# Approximate values from a learned model for possibly hypothetical materials (not first-principles results)

ML antimonene contacted by cobalt disilicide (111); ML-r2SCAN+rVV10 with HSE06 band edges (remark: this method failed a lab check); n-SBH 1.02 eV
titanium monoboride deposited on H-terminated diamond (100); ML-r2SCAN; interfacial energy per unit area (γ_int) 3.02 J m⁻²
B1 Li1 Lu8 O12 [No. 1]; ML-HSE06; predicted band-gap energy 1.95 eV
B1 Ge3 Nb5 [No. 140]; ML-r2SCAN; enthalpy of formation -0.58 eV atom⁻¹